# Learned estimates of DFT results for materials that may not exist (not first-principles results)

Within ML-DFT-r2SCAN, LaP2Si2 (I4/mmm) is found to have a Debye characteristic temperature of 377 K.
YBiHgO4 (C2/m) was studied in ML-r²SCAN shifted to the HSE06 gap, where its long-wavelength birefringence equals 0.133.
Cr2AlGe2 (P4/mbm) was studied in ML-DFT-r2SCAN, where its interband ε2 at 3 eV equals 20.1.
CaNi2As2 (P4/nmm) was studied in ML-DFT-r2SCAN, where its maximum phonon wavenumber equals 275 1/cm.